Neural-network predictions for known or invented materials:

glassy Si–Zr–La–B–O (21.6 at.% Si, 6.5 at.% Zr, 4.8 at.% La, 1.4 at.% B and 65.6 at.% O) by ML-r2SCAN+rVV10 (remark: a learned potential made the glass) -> Young's modulus E 71 GPa
amorphous Hf67B33 oxide by ML-r2SCAN+rVV10 (remark: a learned potential made the glass) -> Young's modulus E 122 GPa
amorphous Si48Ge27Se12Te13 by ML-r2SCAN+rVV10 (remark: a learned potential made the glass) -> Young's modulus E 63 GPa
amorphous Si76K14Ti6P4 oxide by ML-r2SCAN+rVV10 (remark: a learned potential made the glass) -> Young's modulus E 50 GPa
glassy CaGaSb (atomic ratio Ca:Ga:Sb = 17:4:79) by ML-r2SCAN+rVV10 (remark: a learned potential made the glass) -> Young's modulus E 32 GPa
glassy Si–La–Al–O (23.3 at.% Si, 7.1 at.% La, 4.9 at.% Al and 64.7 at.% O) by ML-r2SCAN+rVV10 (remark: a learned potential made the glass) -> Young's modulus E 71 GPa
glassy GeC:H (29 at.% Ge, 64 at.% C and 7 at.% H, mass density 2.715 g cm⁻³) by ML-r2SCAN+rVV10 (remark: a learned potential made the glass) -> Young's modulus E 251 GPa
glassy SiC$_{1.6}$N$_{2.4}$ (mass density 2.362 g cm⁻³) by ML-r2SCAN+rVV10 (remark: a learned potential made the glass) -> Young's modulus E 171 GPa
glassy InGeTeSe (atomic ratio In:Ge:Te:Se = 9:28:36:27) by ML-r2SCAN+rVV10 (remark: a learned potential made the glass) -> Young's modulus E 24 GPa
glassy Hf–Si–La–O (23.2 at.% Hf, 5.8 at.% Si, 5.1 at.% La and 65.8 at.% O) by ML-r2SCAN+rVV10 (remark: a learned potential made the glass) -> Young's modulus E 119 GPa
amorphous Si61B39 oxynitride with 47% N by ML-r2SCAN+rVV10 (remark: a learned potential made the glass) -> Young's modulus E 114 GPa
glassy GaNiGe (atomic ratio Ga:Ni:Ge = 33:15:52) by ML-r²SCAN (remark: a learned potential made the glass; the modulus is about 15% above a fully relaxed glass's) -> Young's modulus E 80 GPa
melt-quenched amorphous FeMoB (atomic ratio Fe:Mo:B = 63:13:24) by ML-r²SCAN (remark: a learned potential made the glass; the modulus is about 15% above a fully relaxed glass's) -> Young's modulus E 186 GPa
melt-quenched amorphous NiAlGe (atomic ratio Ni:Al:Ge = 66:26:8) by ML-r²SCAN (remark: a learned potential made the glass; the modulus is about 15% above a fully relaxed glass's) -> Young's modulus E 122 GPa
glassy Zr–Al–Ga–O (23.3 at.% Zr, 8.8 at.% Al, 3.2 at.% Ga and 64.7 at.% O) by ML-r2SCAN+rVV10 (remark: a learned potential made the glass) -> Young's modulus E 141 GPa
amorphous Sr39Mo23Al20Y18 oxide by ML-r2SCAN+rVV10 (remark: a learned potential made the glass) -> Young's modulus E 66 GPa
melt-quenched amorphous MoHfNi (atomic ratio Mo:Hf:Ni = 64:24:12) by ML-r²SCAN (remark: a learned potential made the glass; the modulus is about 15% above a fully relaxed glass's) -> Young's modulus E 131 GPa
glassy Mo$_3$Te$_2$ by ML-r²SCAN (remark: a learned potential made the glass; the modulus is about 15% above a fully relaxed glass's) -> Young's modulus E 59 GPa
glassy GaHfSe (atomic ratio Ga:Hf:Se = 23:14:63) by ML-r2SCAN+rVV10 (remark: a learned potential made the glass) -> Young's modulus E 37 GPa
amorphous Ta77Al12Nb11 oxide by ML-r2SCAN+rVV10 (remark: a learned potential made the glass) -> Young's modulus E 89 GPa
glassy P–Bi–Si–O (21.2 at.% P, 5.2 at.% Bi, 4.3 at.% Si and 69.3 at.% O) by ML-r2SCAN+rVV10 (remark: a learned potential made the glass) -> Young's modulus E 52 GPa
amorphous Sb86Hf6Ca4Sn4 oxide by ML-r2SCAN+rVV10 (remark: a learned potential made the glass) -> Young's modulus E 84 GPa
glassy Zn–W–Sc–O (28.1 at.% Zn, 9.2 at.% W, 2.8 at.% Sc and 59.9 at.% O) by ML-r2SCAN+rVV10 (remark: a learned potential made the glass) -> Young's modulus E 71 GPa
glassy ZrTeSe (atomic ratio Zr:Te:Se = 11:29:60) by ML-r2SCAN+rVV10 (remark: a learned potential made the glass) -> Young's modulus E 19 GPa